Learned estimates of DFT results for real and hypothetical materials (not simulated directly).

Task: estimate the ML-r2SCAN meta-GGA result for YSbO4 (P21212).
Answer: predicted energy band gap 3.2 eV

Q: What does ML-r2SCAN meta-GGA give for Os4MoCr3 (C2)?
A: The compression modulus is 272 GPa.

Task: estimate the ML-r2SCAN with HSE06 band edges result for IrSn2 on top of diamond (100) (remark: this method failed a lab check).
Answer: φ_Bn 4.6 eV

Q: What does ML-HSE06 hybrid DFT give for ScRbLi2Br6 (R3)?
A: The predicted energy band gap is 4.7 eV.

Task: estimate the ML-r2SCAN with HSE06's shift result for amorphous Si82Mg11B7 oxide (remark: a learned potential made the glass; this method failed a lab check).
Answer: predicted optical band gap (Tauc) 7.2 eV

Task: estimate the ML-r2SCAN meta-GGA result for Fe and Zr on each other's sites in ZrFe6Ge6 (P6/mmm) (charge: 0).
Answer: defect formation energy E_form of a closely spaced antisite pair 2.3 eV

Q: What does ML-DD-RSH-CAM give for Cu_Ti in Ti2ON2 (I4/mmm) (remark: further charges may be stable)?
A: The acceptor ionization energy (0/-1) is 1.0 eV.

Task: estimate the ML-r2SCAN+rVV10 result for Fm-3m Au(100) on Cmcm BaZnOS(010) (remark: this method failed a lab check).
Answer: separation work 0.9 J m⁻²

Task: estimate the ML-r2SCAN+rVV10 result for Au4YP2F (Pmmn).
Answer: compression modulus 102 GPa

Q: What does ML-r2SCAN+rVV10 with HSE06 band edges give for a film of TiW (100) [Fd-3m] [bcc (100)] on Cu2AuGeSe4 (010) [Pmn21] (remark: this method failed a lab check)?
A: The φ_Bn is 0.4 eV.

Task: estimate the ML-r2SCAN+rVV10 result for W4SnVMnSe14 (R3m).
Answer: G 27 GPa

Q: What does ML-r2SCAN meta-GGA give for Hf and Zr on each other's sites in HfZr2Si2 (P4/mbm) (charge: 0)?
A: The defect formation energy E_form of a closely spaced antisite pair is 0.3 eV.

Q: What does ML-r2SCAN meta-GGA give for melt-quenched amorphous Si0.65La0.35O1.825 (remark: a learned potential made the glass)?
A: The E_form is -3.2 eV/atom.

Q: What does ML-r2SCAN and HSE06 give for BaI2O6 (Cc)?
A: The low-frequency dielectric constant is 10.

Task: estimate the ML-r2SCAN+rVV10 result for Mg4BeSe5 (P2/c).
Answer: m_h 0.9 m₀

Task: estimate the ML-HSE06 hybrid DFT result for V16Zn15SrO48 (P1).
Answer: predicted energy band gap 2.2 eV

Q: What does ML-HSE06 hybrid DFT give for Sn2Ga2TeSe (R3m)?
A: The predicted energy band gap is 0.2 eV.

Q: What does ML-r2SCAN+rVV10 with HSE06 band edges give for Cd_Zn in ordered Cd0.5Zn0.5Se (Pna21) (at the chemical potential limit most favorable to the defect) (remark: further charges may be stable)?
A: The formation energy with the Fermi level at midgap is 0.0 eV.

Task: estimate the ML-r2SCAN+rVV10 result for Zn3PI2Br (Pm).
Answer: m_h 0.5 m₀

Q: What does ML-HSE06 + spin-orbit coupling give for GaAs0.3125Sb0.6875/In0.25Al0.75Sb on InAs(110) (remark: this method failed a lab check)?
A: The conduction band offset (In0.25Al0.75Sb relative to GaAs0.3125Sb0.6875) is 0.7 eV.

Q: What does ML-r2SCAN+U+rVV10 give for V2CsCl7 (P2/c)?
A: The compression modulus is 18 GPa.

Task: estimate the ML-r2SCAN meta-GGA result for Pb4CuGa4InRb6 (Pmmn) (remark: without LO-TO splitting).
Answer: highest phonon wavenumber at q = 0 (without LO–TO splitting) 245 cm^-1

Q: What does ML-r2SCAN meta-GGA give for ZnTeO4 (Pmm2) (at a temperature of 300 K)?
A: The lattice thermal conductivity without isotope scattering is 9 W m-1 K-1.

Q: What does ML-r2SCAN+U give for FeBa2KGe2O8 (P-3m1)?
A: The CBM effective mass is 11 m₀.